At the ML-r2SCAN+rVV10 with HSE06 band edges level, the TaC (100)–1L SnSe2 interface (remark: this method failed a lab check) shows an electron barrier height of 0.0 eV.

According to ML-optB86b-vdW, monoclinic K2Ni2NpS4 (potassium nickel neptunium sulfide) (C2/m) has an E_form of -1.1 eV/atom.